Estimated by a model fitted to DFT

Within surrogate HSE06, a F_O substitution paired with a Na atom occupying a Hf site in monoclinic HfO2 (remark: shallow levels aren't counted) is found to have a ε(0/-2) referenced to the valence band edge of 1.43 eV.